VNi2Ga on AlN(000-1)
functional: ML-r2SCAN meta-GGA
interface energy: 2.15 J/m²

AuAl2/BAs(001) Schottky junction
functional: ML-r2SCAN meta-GGA
interface energy: 1.01 J/m²

In/BAs(110) Schottky junction
functional: ML-r2SCAN meta-GGA
interface energy: 0.80 J/m²

Zr3Si2/GaN(10-10) Schottky junction
functional: ML-r2SCAN meta-GGA
interface energy: 0.58 J/m²

RhBi/O-terminated diamond(100) Schottky junction
functional: ML-r2SCAN meta-GGA
interface energy: -1.34 J/m²

Ta5B6/6H-SiC(0001) Schottky junction
functional: ML-r2SCAN meta-GGA
interface energy: 2.39 J/m²

ErAu2/AlGaN2(000-1) Schottky junction
functional: ML-r2SCAN meta-GGA
interface energy: 1.32 J/m²

Hf5Sn3/6H-SiC(000-1) Schottky junction
functional: ML-r2SCAN meta-GGA
interface energy: 1.51 J/m²